{"formula": "C32H22F2N6MgS4", "sg": "P-1", "xc": "ML-r2SCAN+rVV10 shifted to the HSE06 gap", "direct absorption at 589 nm [per μm]": 0.0}
{"formula": "VCrLi2O7", "sg": "Cm", "xc": "ML-r2SCAN+U shifted to the HSE06 gap", "direct absorption at 589 nm [per μm]": 0.0}
{"formula": "TaCrMn2O6", "sg": "P21/c", "xc": "ML-r2SCAN+U shifted to the HSE06 gap", "direct absorption at 589 nm [per μm]": 0.0}
{"formula": "C12H21BrN2O", "sg": "P-1", "xc": "ML-r2SCAN+rVV10 shifted to the HSE06 gap", "direct absorption at 589 nm [per μm]": 0.0}